monoclinic CaSr5Se6 (space group C2/m) / ML-r²SCAN+rVV10 / CBM effective mass: 0.39 m0
monoclinic AlCa3N3 (space group P21/c), (010) facet / ML-r2SCAN / ionization potential: 2.78 eV
monoclinic GaNa3S3 (space group P21/c) / ML-r2SCAN / bulk modulus K: 26.9 GPa
Ge7Sb18Se75 glass / ML-r²SCAN+rVV10 (remark: a learned potential made the glass) / energy of formation: -0.08 eV atom⁻¹
orthorhombic Ga6In10Y3Ge9 (space group Cmmm), (010) facet / ML-r2SCAN / surface formation energy: 0.43 J/m^2
Si(110) covered by Y2C, with interfacial As / ML-r²SCAN with HSE06 band edges (remark: this method failed a lab check) / electron barrier height: 0.34 eV
MnV(HAsO4)(AsO4)·2H2O (space group P21), (001) surface / ML-r²SCAN+rVV10 / ionization potential: 5.91 eV
SrTiN2 (space group P4/nmm), (001) surface / ML-r2SCAN / ionization potential: 2.60 eV
1L-MoSe2 channel with a Hf2Sc2O7 dielectric / ML-r²SCAN with hybrid band edges (remark: a learned potential made the glass; this method failed a lab check) / conduction band step from the semiconductor to the insulator: 2.18 eV
tetragonal AgFr2F6 (space group I4/mmm), at 300 K / ML-r2SCAN / lattice thermal conductivity without isotope scattering: 0.83 W/mK
cubic Ir3Ge7(110) deposited on cubic FeNi3(100) / ML-r²SCAN+rVV10 (remark: this method failed a lab check) / work of separation (WoS): 3.48 J/m^2
triclinic BiYSr3O7 (space group P-1), chlorine atom occupying an oxygen lattice site (ClO) / ML-HSE06 (remark: further charges may be stable) / (0/+) CTL above the VBM: 2.70 eV